# Values estimated by a neural network for materials that may not exist

Cr<sub>3</sub>Be<sub>3</sub>Ca<sub>2</sub>Sr<sub>4</sub>O<sub>18</sub> (space group P-1), at 300 K
functional: ML-r2SCAN
four phonon percent of heat carrying phonons scattering: 20.8

SnPbO<sub>2</sub> (space group P2<sub>1</sub>/c), at 300 K
functional: ML-r2SCAN
four phonon percent of heat carrying phonons scattering: 9.6

SnCs<sub>8</sub>P<sub>4</sub> (space group Fd-3m), at 300 K
functional: ML-r2SCAN
four phonon percent of heat carrying phonons scattering: 10.2

WIn<sub>8</sub>Li<sub>21</sub>O<sub>32</sub> (space group P-1), at 300 K
functional: ML-r2SCAN
four phonon percent of heat carrying phonons scattering: 9.6

AlInAg<sub>2</sub>Se<sub>4</sub> (space group I-4), at 300 K
functional: ML-r2SCAN+rVV10
four phonon percent of heat carrying phonons scattering: 37.6

ZnBr2 (space group Fm-3m), at 300 K
functional: ML-r2SCAN
four phonon percent of heat carrying phonons scattering: 12.8

WPr<sub>2</sub>BaO<sub>7</sub> (space group P2<sub>1</sub>/c), at 300 K
functional: ML-r2SCAN
four phonon percent of heat carrying phonons scattering: 4.76

Ba2PF (space group Pmmn), at 300 K
functional: ML-r2SCAN
four phonon percent of heat carrying phonons scattering: 10.6

InRbO<sub>2</sub> (space group R-3m), at 300 K
functional: ML-r2SCAN
four phonon percent of heat carrying phonons scattering: 8.5

TlCrF4 (space group C2/c), at 300 K
functional: ML-r2SCAN+U
four phonon percent of heat carrying phonons scattering: 22.0

NiNaRbAs<sub>2</sub> (space group Cmcm), at 300 K
functional: ML-r2SCAN+rVV10
four phonon percent of heat carrying phonons scattering: 12.0

Al<sub>2</sub>NiGeN<sub>4</sub> (space group I-42m), at 300 K
functional: ML-r2SCAN
four phonon percent of heat carrying phonons scattering: 3.41

CaTe<sub>2</sub> (space group I4/mcm), at 300 K
functional: ML-r2SCAN+rVV10
four phonon percent of heat carrying phonons scattering: 7.8

Ga<sub>4</sub>InSb<sub>5</sub> (space group Imm2), at 300 K
functional: ML-r2SCAN+rVV10
four phonon percent of heat carrying phonons scattering: 16.4

Fe<sub>11</sub>Mn<sub>2</sub>KAsO<sub>23</sub> (space group C2/m), at 300 K
functional: ML-r2SCAN+U+rVV10
four phonon percent of heat carrying phonons scattering: 7.6

SnCu<sub>7</sub>Gd<sub>14</sub>Rb<sub>7</sub>S<sub>29</sub> (space group Cmcm), at 300 K
functional: ML-r2SCAN
four phonon percent of heat carrying phonons scattering: 11.9